Cd0.475Hg0.475Ba2CuO4.007 is characterized by a room-temperature ML-estimated linear expansion coefficient of 12.0 10⁻⁶/K.